- orthorhombic LiAg2Te3 [Cmcm]: ML-r2SCAN permittivity at 633 nm (ε1) -0.5
- triclinic MnFe(P2O7)2 [P1]: ML-r2SCAN+U and HSE06 largest longitudinal e 0.20 C/m²